ML estimates (not first-principles results):

amorphous Ga69Zr23Ti8 oxide
functional: ML-DFT (r2SCAN)
remark: a learned potential made the glass
static dielectric constant: 14.8

Zr-V-Pt compound Zr₂VPt₉ in P4/mmm
functional: ML-DFT (r2SCAN)
formation energy: -0.91 eV per atom

a-YC (atomic ratio Y:C = 17:83, 2.741 g/cm3)
functional: ML-r2SCAN+rVV10
remark: a learned potential made the glass
formation energy: 0.21 eV/atom

K₅AlW₆O₂₂ (potassium aluminum tungsten oxide) in C2, (001) slab, from the bulk band edges
functional: ML-hybrid DFT (HSE06)
ionization energy: 7.97 eV

LTT La₂NiO₄, neutral vacant O site (Va(O)), O-rich
functional: ML-r2SCAN+U
formation energy: 5.18 eV

P6₃/mmc C (0001) with a P6₃mc AlN (101̄0) overlayer, coincidence cell 2
functional: ML-r2SCAN+rVV10
remark: this method failed a lab check
work of separation: 0.41 J/m²

Mn3Co4Ge4 in Immm
functional: ML-DFT (r2SCAN)
formation energy: -0.14 eV per atom

Y₈Al₆As₃O₂₈ in Amm2
functional: ML-DFT (r2SCAN)
remark: without LO-TO splitting
highest zone-center phonon: 818 cm⁻¹

Fm3̄m MgO (100)/Pm3̄m PbTiO₃ (100) heterojunction
functional: ML-r2SCAN+rVV10 with HSE06 band edges
valence offset (film less substrate): -0.61 eV

IrPSe in P21
functional: ML-hybrid DFT (HSE06)
estimated band gap: 2.04 eV

Ca₂CuO₂Br in R3̄m
functional: ML-PBEsol+U
electronic permittivity: 3.91

LiMg2InS4 in P2/m, Li vacancy, in the growth that favours it most
functional: ML-r2SCAN+rVV10 with HSE06 band edges
remark: further charges may be stable
formation energy with Fermi level in mid gap: 0.51 eV

Cu2ZnGeS4 in Pmn21, Ce on Ge's site
functional: ML-hybrid DFT (HSE06)
remark: further charges may be stable
transition level above valence band (0/-1): 0.92 eV

Li₂TiCl₄ (lithium titanium chloride) in Pbam
functional: ML-r2SCAN+U
hole mass: 12.3 m_e

a-Si–Ba–O–N (34 at.% Si, 1.8 at.% Ba, 53.3 at.% O and 10.9 at.% N)
functional: ML-r2SCAN with HSE06's shift
remark: a learned potential made the glass; this method failed a lab check
estimated Tauc gap: 5.79 eV

MgW₃N₄ (magnesium tungsten nitride) in Pm3̄m
functional: ML-DFT (r2SCAN)
bulk modulus: 314 GPa

Fm-3m VN(100) on Fm-3m BaTe(100)
functional: ML-r2SCAN+rVV10 with HSE06 band edges
remark: this method failed a lab check
electron barrier: 0.74 eV

Ti-Pt-W compound TiPtW in P6̄2m
functional: ML-DFT (r2SCAN)
phonon-limited resistivity at 300 K: 44.1 μΩ cm

a-Si–Ca–Al–O–N (23.2 at.% Si, 17.5 at.% Ca, 3.1 at.% Al, 31.5 at.% O and 24.7 at.% N)
functional: ML-r2SCAN with HSE06's shift
remark: a learned potential made the glass; this method failed a lab check
estimated Tauc gap: 4.89 eV

monolayer ZrNCl/Pd (100)
functional: ML-r2SCAN+rVV10 with HSE06 band edges
remark: this method failed a lab check
electron barrier: 0.20 eV

monolayer PdSe₂/Os (0001)
functional: ML-r2SCAN+rVV10
unrelaxed work of separation: 3.63 J/m²

amorphous SiO₂/HfO₂ stack with an oxide layer whose cations are 50% silver and 50% praseodymium
functional: ML-DFT (r2SCAN)
remark: a learned potential made the glass; this method failed a lab check; the HfO2 is largely crystalline
threshold shift: -0.862 V

MnAlVO5 in C2/c
functional: ML-r2SCAN+U
bulk modulus: 119 GPa

Hf₈AuC₄ (hafnium gold carbide) in P3m1, (011̄3) slab
functional: ML-r2SCAN+rVV10
work function: 3.70 eV

LiBiUS₄ (lithium bismuth uranium sulfide) in Imma, (011) slab
functional: ML-r2SCAN+rVV10
ionization energy: 4.64 eV

AuIn₄O₃(OH)₉ in C2
functional: ML-r2SCAN+rVV10
bulk modulus: 95 GPa

NiRh on amorphous Al2O3
functional: ML-DFT (r2SCAN)
remark: a learned potential made the glass
unrelaxed work of separation: 1.51 J/m²

BeAl4S7 in C2, S and Al on each other's sites, charge: 0
functional: ML-r2SCAN+rVV10
energy to exchange two nearby atoms: 5.10 eV

Sr₃Cu₄Si₆ (strontium copper silicide) in I4/mmm
functional: ML-DFT (r2SCAN)
estimated band gap: 0.00 eV

crystalline AlW electrode on a-HfO₂, with 7 interfacial O atoms per nm²
functional: ML-DFT (r2SCAN)
remark: a learned potential made the glass; this method failed a lab check
effective work function: 3.83 eV

P3̄m1 Sm₂O₂S (0001)/Fm3̄m Mg₂Sn (110) heterojunction, coincidence cell 2
functional: ML-r2SCAN+rVV10 with HSE06 band edges
remark: 4f levels left out
valence offset (film less substrate): -3.19 eV

Ti-Co compound Ti₂Co in I4/mmm, (111) slab
functional: ML-DFT (r2SCAN)
work function: 3.60 eV